{"formula": "SnBe3Se4", "sg": "P4_22_12", "xc": "ML-DFT-r2SCAN", "lattice contribution to the thermal conductivity at room temperature (directional average, single isotope per element, r2SCAN + BTE) [W m⁻¹ K⁻¹]": 3}
{"formula": "MgGa2SiN4", "sg": "P42/nnm", "xc": "ML-DFT-r2SCAN", "estimated electronic band gap [eV]": 2.6}
{"formula": "Li2LaNiAsRh2", "sg": "Fm-3m", "xc": "ML-DFT-r2SCAN", "formation energy from the elements [eV per atom]": -0.5}
{"formula": "Ir on CdS(10-10)", "xc": "ML-DFT-r2SCAN", "interfacial energy [J m-2]": 1.6}
{"formula": "Hg2SnS4", "sg": "I-42m", "case": "Rh_Sn", "xc": "ML-DFT-HSE06", "remark": "further charges may be stable", "E(0/1+) - E_VBM [eV]": 0.8}
{"formula": "Ca5Pt2O9", "sg": "P321", "case": "Ca_Pt + Pt_Ca antisite pair, charge: 0", "xc": "ML-DFT-r2SCAN", "site-exchange energy for two neighboring atoms [eV]": 2.6}
{"formula": "amorphous Si60Sc27La13 oxide", "xc": "ML-DFT-HSE06", "remark": "a learned potential made the glass", "estimated band gap E_g including band-tail states [eV]": 5.7}
{"formula": "Zn4TiO5", "sg": "Pm", "xc": "ML-r2SCAN+U", "estimated electronic band gap [eV]": 0.0}
{"formula": "NaScS2", "sg": "R-3m", "xc": "ML-DFT-r2SCAN", "bulk modulus B_0 [GPa]": 56}
{"formula": "amorphous In0.06Ge0.12Se0.82", "xc": "ML-r2SCAN with HSE06's shift", "remark": "a learned potential made the glass; this method failed a lab check", "estimated E_g (Tauc) [eV]": 1.5}
{"formula": "Er2SiO4S", "sg": "Cmce", "case": "(0 0 1) surface", "xc": "ML-DFT-r2SCAN", "E_surf [J m-2]": 1.1}
{"formula": "Ca2NiN2", "sg": "I4/mmm", "case": "(1 1 0) surface", "xc": "ML-r2SCAN+rVV10", "ionization energy [eV]": 3.9}
{"formula": "MgReN3", "sg": "Ama2", "case": "N vacancy", "xc": "ML-r2SCAN with HSE06 band edges", "remark": "further charges may be stable", "E(0/1+) - E_VBM [eV]": 1.9}
{"formula": "CaSb2F12", "sg": "P-1", "xc": "ML-r2SCAN and r2SCAN+rVV10", "electronic dielectric constant": 2.1}
{"formula": "Cs3LaY2Te6", "sg": "C2/m", "xc": "ML-r2SCAN+rVV10", "hole mass [mₑ]": 0.6}
{"formula": "BaBi2F8", "sg": "C2/m", "xc": "ML-DFT-r2SCAN", "hole mass [mₑ]": 2.1}
{"formula": "junction between InSb0.125As0.875 and Ga0.9375Al0.0625Sb, strained to GaSb (001)", "xc": "ML-HSE06 + spin-orbit coupling", "remark": "this method failed a lab check", "conduction band offset of Al0.0625Ga0.9375Sb with respect to InAs0.875Sb0.125 [eV]": 0.9}
{"formula": "InTi4Te8", "sg": "F-43m", "xc": "ML-DFT-r2SCAN", "shear modulus [GPa]": 21}
{"formula": "Sr3Bi4", "sg": "Cmcm", "xc": "ML-r2SCAN+rVV10", "Drude plasma frequency [eV]": 1.9}
{"formula": "La2CuBi4", "sg": "P-4m2", "xc": "ML-DFT-r2SCAN", "ρ(300 K) [μΩ-cm]": 31}
{"formula": "GaSnS2", "sg": "C2/m", "xc": "ML-DFT-r2SCAN", "estimated electronic band gap [eV]": 0.0}
{"formula": "SrCaGe", "sg": "Pnma", "case": "Ca_Sr + Sr_Ca antisite pair, charge: 0", "xc": "ML-DFT-r2SCAN", "site-exchange energy for two neighboring atoms [eV]": 0.4}
{"formula": "Li2AgAsSeS3", "sg": "Cc", "case": "(1 0 0) surface, from the bulk band edges", "xc": "ML-DFT-HSE06", "ionization energy [eV]": 6.3}
{"formula": "junction between Zn0.0625Mg0.9375S0.4375Se0.5625 and CdSe0.125S0.875, strained to GaSb (001)", "xc": "ML-HSE06 + spin-orbit coupling", "remark": "this method failed a lab check", "valence band offset of Zn0.0625Mg0.9375S0.4375Se0.5625 with respect to CdS0.875Se0.125 [eV]": -0.4}